# A fitted model's guesses for materials that may not exist

ZnDyGdGe₄O₁₂ [P-1, triclinic]
functional: ML-DFT-r2SCAN
effective mass of electrons: 0.41 m_e

GaReO₅ (gallium rhenium oxide) [Pnma, orthorhombic], (100) surface plane, from the bulk band edges
functional: ML-DFT-r2SCAN
ionization potential (IP): 8.71 eV

Zr₄Sc₃Mo₂S₃ (zirconium scandium molybdenum sulfide) [Cmmm, orthorhombic]
functional: ML-DFT-r2SCAN
heat of formation: -0.99 eV/atom

ML SnSe₂ on a Mo(110) electrode
functional: ML-r2SCAN+rVV10 with HSE06 band edges
remark: this method failed a lab check
electron barrier height: 0.49 eV

AcAs (actinium arsenide) [Pm-3m, cubic]
functional: ML-r2SCAN+rVV10
modulus of elasticity in shear: 33.0 GPa

radium oxide [P6₃/mmc, hexagonal]
functional: ML-DFT-r2SCAN
electronic contribution to the dielectric constant from r2SCAN: 4.18

Fr₂Zn₃SiSn₃P₈ [P3m1, trigonal]
functional: ML-DFT-HSE06
electronic contribution to the dielectric constant: 8.9

Sr₂BO₃Cl [R-3c, rhombohedral]
functional: ML-DFT-r2SCAN
estimated energy band gap: 4.80 eV

BaSrOSe [C222₁, orthorhombic]
functional: ML-r2SCAN and r2SCAN+rVV10
electronic contribution to the dielectric constant: 4.36

Tb₅GeSi₂ [I4/mcm, tetragonal]
functional: ML-DFT-r2SCAN
modulus of elasticity in shear: 41.0 GPa

CuOSe [P21/c], (100) surface
functional: ML-DFT-r2SCAN
E_surf: 0.15 J m-2

ML MoSe₂ on a Mg(0001) electrode
functional: ML-r2SCAN+rVV10 with HSE06 band edges
remark: this method failed a lab check
electron barrier height: 0.54 eV

intermetallic BaCaLa₄Ag₂ [C2, monoclinic]
functional: ML-DFT-r2SCAN
plasma frequency ωp: 1.77 eV

Ti [P6/mmm], dilute Ag solute
functional: ML-DFT-r2SCAN
solution energy referenced to the solute's elemental chemical potential: 0.46 eV

Bi₅O₇I [Pnn2, orthorhombic]
functional: ML-DFT-HSE06
estimated energy band gap: 3.34 eV

Bi₇ScO₁₂ (bismuth scandium oxide) [C2/c, monoclinic], oxygen vacancy hopping, ion charge: -2, path: the easiest
functional: ML-r2SCAN on a learned potential's paths
Em: 0.67 eV

Sr₃Au₂Al₂O₅ (strontium gold aluminum oxide) [I2₁3, cubic], aluminum vacancy defect (Vac_Al)
functional: ML-r2SCAN with HSE06 band edges
remark: further charges may be stable
transition level ε(0/-1) measured from the VBM: 0.64 eV

Ra₂Ge₃O₈(100) surface [C2/m, monoclinic], from the bulk band edges
functional: ML-DFT-r2SCAN
ionization potential (IP): 2.62 eV

Pd(111) (Fm-3m) on a CdF₂(111) (Fm-3m) substrate
functional: ML-r2SCAN+rVV10 with HSE06 band edges
remark: this method failed a lab check
electron barrier height: 1.04 eV

Y₆PtI₁₀ (yttrium platinum iodide) [P-1, triclinic]
functional: ML-r2SCAN+rVV10
effective mass of electrons: 1.11 m_e

CuSr₁₀B₅N₁₂(100) surface [P4₂/m, tetragonal]
functional: ML-DFT-r2SCAN
E_surf: 0.95 J m-2

LaScO₃/LaAlₓLu₁₋ₓO₃ (x = 0.75) on a (001) Ba₀.₅Sr₀.₅TiO₃ substrate
functional: an ML model of a dielectric-dependent hybrid+SOC
remark: this method failed a lab check
conduction-band edge of LaAl₀.₇₅Lu₀.₂₅O₃ above that of LaScO₃: -0.02 eV

Rb₄TlF₅ (rubidium thallium fluoride) [I4, tetragonal]
functional: ML-DFT-r2SCAN
static relative permittivity: 9.1

Zn2BrF3 [Pmm2]
functional: ML-DFT-HSE06
estimated energy band gap: 3.96 eV

ScB₂(0001) (P6/mmm) on a RbDyO₂(10-14) (R-3m) substrate
functional: ML-r2SCAN+rVV10 with HSE06 band edges
remark: this method failed a lab check; 4f levels left out
electron barrier height: 1.73 eV

ML MoSSe (S side down) on an Y(10-10) electrode
functional: ML-r2SCAN+rVV10 with HSE06 band edges
remark: this method failed a lab check
electron barrier height: 0.73 eV

Zn4FeSn3P16O48 [P1]
functional: ML-DFT-r2SCAN
heat of formation: -2.14 eV/atom

SrTi₂SnO₆ (strontium titanium tin oxide) [I4mm, tetragonal], phosphorus dopant on an oxygen site (P_O), defect formation energy minimized over growth conditions
functional: ML-r2SCAN with HSE06 band edges
remark: further charges may be stable
formation energy (EF = Eg/2): 4.13 eV

Mg₂Er₂SiO₇ [P-42₁m, tetragonal]
functional: ML-DFT-r2SCAN
modulus of elasticity in shear: 67 GPa

Mg₂SiHg₂GeTe₈ [P2₁/c, monoclinic], temperature: 300
functional: ML-r2SCAN+rVV10
κL (avg., isotopically pure, 300 K, r2SCAN-BTE): 0.53 W/(m K)

Sr3In3Ga2 [Cmcm]
functional: ML-DFT-r2SCAN
compression modulus: 38.6 GPa

RaSr11Fe8O24 [C2/m], (110) surface
functional: ML-DFT-r2SCAN
E_surf: 0.97 J m-2